Estimates for ideal, clean interfaces

a NiAl(111) [Pm-3m]/GeS2(001) [P21/c] stack was studied in ML-r²SCAN+rVV10 (remark: this method failed a lab check: work of separation), where its interfacial work of separation equals 1.4 J m-2. a PtTe2(0001) [P-3m1]/BaNbO3(111) [Pm-3m] stack was studied in ML-r²SCAN+rVV10, where its interfacial work of separation equals 1.7 J m-2. a Ni2B(110) [I4/mcm]/Al2O3(0001) [R-3c] stack was studied in ML-r²SCAN+rVV10 (remark: this method failed a lab check: work of separation), where its interfacial work of separation equals 1.7 J m-2. Within ML-r²SCAN+rVV10, a Zr5Al3C(10-10) [P63/mcm]/Pt(100) [Fm-3m] stack is found to have an interfacial work of separation of 5.9 J m-2. a HfSi(210) [Pnma]/Ni(100) [Fm-3m] stack was studied in ML-r²SCAN+rVV10, where its interfacial work of separation equals 4 J m-2. a Ni3C(01-12) [R-3c]/Al4CO4(110) [Cmc21] stack was studied in ML-r²SCAN+rVV10 (remark: this method failed a lab check: work of separation), where its interfacial work of separation equals 1.4 J m-2. a Mo(110) [Im-3m]/NiSb2(010) [Pnnm] stack was studied in ML-r²SCAN+rVV10, where its interfacial work of separation equals 2.7 J m-2. a WC(10-10) [P-6m2]/Zr2InN(0001) [P63/mmc] stack was studied in ML-r²SCAN+rVV10, where its interfacial work of separation equals 5.6 J m-2. a NbO(110) [Pm-3m]/CuInSe2(110) [I-42d] stack was studied in ML-r²SCAN+rVV10 (remark: this method failed a lab check: work of separation), where its interfacial work of separation equals 2.2 J m-2. P6/mmm YSi2(10-10) on R-3m KLaS2(10-14) was studied in ML-r²SCAN+rVV10 (remark: this method failed a lab check: work of separation), where its interfacial work of separation equals 0.6 J m-2. Within ML-r²SCAN+rVV10, a Ti2N(110) [P42/mnm]/La2O3(0001) [P-3m1] stack (remark: this method failed a lab check: work of separation) is found to have an interfacial work of separation of 2.1 J m-2. a ThN(111) [Fm-3m]/MoO3(100) [Pnma] stack was studied in ML-r²SCAN+rVV10 (remark: this method failed a lab check: work of separation), where its interfacial work of separation equals 5.5 J m-2. Pm-3m PrHg(110) on I41md TaAs(103) was studied in ML-r²SCAN+rVV10, where its interfacial work of separation equals 1.9 J m-2. Within ML-r²SCAN+rVV10, a Nb4O5(100) [P42/nmc]/Nb4AlC3(0001) [P63/mmc] stack is found to have an interfacial work of separation of 3.5 J m-2. Within ML-r²SCAN+rVV10, a FePt(001) [P4/mmm]/CaGe2O5(100) [P-1] stack (remark: this method failed a lab check: work of separation) is found to have an interfacial work of separation of 2.1 J m-2. Within ML-r²SCAN+rVV10, a Cu2ZnGeTe4(100) [I-4]/CdSe(100) [F-43m] stack is found to have an interfacial work of separation of 1.5 J m-2.